{"formula": "ScNbO4(010)/hexagonal GaN(11-20) heterostructure", "xc": "ML-r²SCAN+rVV10 with HSE06 band edges", "valence band offset of ScNbO4 with respect to GaN [eV]": -1.86}
{"formula": "CuAl31As31At", "sg": "R3m, rhombohedral", "xc": "ML-r2SCAN", "ε_inf": 8.6}